Surrogate-model predictions

{"formula": "alpha-aluminum(III) oxide", "case": "beryllium–carbon complex (BeAl–CAl)", "xc": "ML-predicted HSE", "remark": "shallow levels aren't counted", "transition level above valence band (-1/-2) [eV]": 5.3}
{"formula": "3C-carborundum", "case": "scandium–nitrogen complex (Sc(C)–N(i))", "xc": "ML-estimated HSE", "remark": "shallow levels aren't counted", "transition level above valence band (+2/+1) [eV]": 0.68}
{"formula": "monoclinic hafnium(IV) oxide", "sg": "P21/c", "case": "cadmium–indium complex (CdHf–InHf)", "xc": "ML-HSE", "remark": "shallow levels aren't counted", "transition level above valence band (-1/-3) [eV]": 1.55}
{"formula": "magnesium monoxide", "case": "nitrogen–sulfur complex (NO–SO)", "xc": "ML-predicted HSE", "remark": "shallow levels aren't counted", "transition level above valence band (+1/0) [eV]": 1.75}
{"formula": "beta-gallium sesquioxide", "case": "boron–niobium complex (BGa–NbGa)", "xc": "estimated HSE", "remark": "shallow levels aren't counted", "transition level above valence band (+2/+1) [eV]": 2.88}
{"formula": "elemental silicon", "case": "silver–carbon complex (Ag(Si)–C(i))", "xc": "ML-HSE", "remark": "shallow levels aren't counted", "transition level above valence band (0/-1) [eV]": 0.63}
{"formula": "monoclinic zirconium(IV) oxide", "sg": "P21/c", "case": "copper–nitrogen complex (CuZr–NO)", "xc": "ML-estimated HSE", "remark": "shallow levels aren't counted", "transition level above valence band (+4/+3) [eV]": 1.03}
{"formula": "rutile tin(IV) oxide", "case": "carbon–vacancy complex (CO–VO)", "xc": "ML-estimated HSE", "remark": "shallow levels aren't counted", "transition level above valence band (+2/+1) [eV]": 2.24}
{"formula": "α-quartz germanium(IV) oxide", "sg": "P3121", "case": "titanium–vacancy complex (TiGe–VGe)", "xc": "surrogate HSE", "remark": "shallow levels aren't counted", "transition level above valence band (-1/-2) [eV]": 3.87}
{"formula": "2H-WS2", "sg": "P63/mmc", "case": "Al on W's site next to Sn on W's site", "xc": "ML-predicted HSE", "remark": "shallow levels aren't counted", "transition level above valence band (-1/-2) [eV]": 0.48}
{"formula": "h-BN", "sg": "P63/mmc", "case": "Re on B's site next to a vacancy of B", "xc": "ML-estimated HSE", "remark": "shallow levels aren't counted", "transition level above valence band (0/-1) [eV]": 3.01}
{"formula": "α-beryllium monoxide", "case": "magnesium–tantalum complex (MgBe–TaBe)", "xc": "surrogate HSE", "remark": "shallow levels aren't counted", "transition level above valence band (+3/+2) [eV]": 3.15}
{"formula": "HfZrO4", "sg": "Pc", "case": "B on Zr's site next to Fe on Zr's site, an ordered alloy", "xc": "ML-HSE", "remark": "shallow levels aren't counted", "transition level above valence band (+3/+2) [eV]": 0.37}
{"formula": "wurtzite GaN", "sg": "P63mc", "case": "Fe on Ga's site next to interstitial Mn", "xc": "surrogate HSE", "remark": "shallow levels aren't counted", "transition level above valence band (+3/+2) [eV]": 0.16}
{"formula": "2H-WSe2", "sg": "P63/mmc", "case": "Mo on W's site next to interstitial Mn", "xc": "ML-predicted HSE", "remark": "shallow levels aren't counted", "transition level above valence band (+2/+1) [eV]": 0.82}
{"formula": "indium gallium zinc oxide", "sg": "P2/m", "case": "beryllium–zirconium complex (BeGa–ZrIn), ordered arrangement of the alloy atoms", "xc": "ML-predicted HSE", "remark": "shallow levels aren't counted", "transition level above valence band (+1/0) [eV]": 0.46}
{"formula": "rutile TiO2", "sg": "P42/mnm", "case": "As on O's site next to In on Ti's site", "xc": "ML-estimated HSE", "remark": "shallow levels aren't counted", "transition level above valence band (+2/0) [eV]": 1.92}
{"formula": "rhombohedral perovskite lanthanum aluminium oxide", "case": "vacancy–chlorine complex (V(Al)–Cl(i))", "xc": "estimated HSE", "remark": "shallow levels aren't counted", "transition level above valence band (-3/-4) [eV]": 4.07}
{"formula": "carbon", "sg": "Fd-3m", "case": "fluorine–hydrogen complex (F(i)–H(i))", "xc": "ML-HSE", "remark": "shallow levels aren't counted", "transition level above valence band (0/-1) [eV]": 3.65}
{"formula": "hafnium(IV) silicate", "sg": "I41/amd", "case": "tin–vacancy complex (SnSi–VHf)", "xc": "ML-estimated HSE", "remark": "shallow levels aren't counted", "transition level above valence band (-2/-4) [eV]": 2.32}
{"formula": "alpha-quartz silicon(IV) oxide", "case": "tin–tin complex (SnSi–SnSi)", "xc": "estimated HSE", "remark": "shallow levels aren't counted", "transition level above valence band (+1/0) [eV]": 0.06}
{"formula": "2H-moly disulfide", "case": "boron–titanium complex (BMo–TiMo)", "xc": "ML-estimated HSE", "remark": "shallow levels aren't counted", "transition level above valence band (-2/-3) [eV]": 1.16}
{"formula": "hexagonal lanthanum sesquioxide", "sg": "P-3m1", "case": "calcium–tin complex (CaLa–SnLa)", "xc": "estimated HSE", "remark": "shallow levels aren't counted", "transition level above valence band (-2/-4) [eV]": 4.96}
{"formula": "sinoite (disilicon dinitride oxide)", "case": "phosphorus–zirconium complex (PN–ZrSi)", "xc": "ML-HSE", "remark": "shallow levels aren't counted", "transition level above valence band (+1/0) [eV]": 1.41}